Calculated results with some random noise added

With approximate HSE06, we obtain for substitutional Sr on the Hf sublattice paired with substitutional Y on the Hf sublattice in monoclinic HfO2 (remark: the host may rearrange around Sr_Hf–Y_Hf(0); the host may rearrange around Sr_Hf(+1)) a pair binding energy at total charge 0 of 0.04 eV.

With approximate HSE06, we obtain for Cl on C's site next to interstitial F in 4H-SiC (P63mc) a binding energy (positive if they attract) (between neutral defects) of 4.23 eV.

With approximate HSE06, we obtain for the Li_Al substitutional defect in the first coordination shell of the N vacancy in wurtzite AlN (P63mc) a binding energy (positive if they attract) (Li_Al(0) + v_N(+1) → Li_Al–v_N(+1)) of 3.03 eV.

With approximate HSE06, we obtain for interstitial Si immediately neighbouring Bi at a site normally held by Si in silicon a binding energy evaluated at mid-gap of -0.25 eV.

Calculations on Ti substituting for Hf and Ga substituting for Hf side by side in Hf0.5Zr0.5O2 in hafnia's polar orthorhombic form, with Hf and Zr in alternate (001) planes with approximate HSE06 yield a complex binding energy for total charge 0 of 0.16 eV.

Calculations on the nearest-neighbour configuration of an interstitial H atom and an empty Zr lattice site in monoclinic ZrO2 with approximate HSE06 (remark: the host may rearrange around v_Zr–H_i(0); the host may rearrange around v_Zr(0); v_Zr can rearrange into a lower defect) yield a charge-neutral pair binding energy of 5.19 eV.

Calculations on the Be_Ga-Hf_Ga complex in β-Ga2O3 (C2/m) with approximate HSE06 yield an energy released by the reaction Be_Ga(0) + Hf_Ga(+1) → Be_Ga–Hf_Ga(+1) of -0.46 eV.

Calculations on the 1NN complex of a vacant O site with Hf occupying one Al site in θ-Al2O3 (C2/m) with approximate HSE06 (remark: Hf_Al–v_O(+3) has rearranged away from the named sites) yield a fixed-charge binding energy for Hf_Al(+1) + v_O(+2) → Hf_Al–v_O(+3) of -0.9 eV.

Calculations on the nearest-neighbour pair of substitutional N on the O site and the Mg-on-Al substitution in rhombohedral LaAlO3 (R-3c) with approximate HSE06 yield a defect-pair binding energy for Mg_Al(0) + N_O(+4) → Mg_Al–N_O(+4) of 1.07 eV.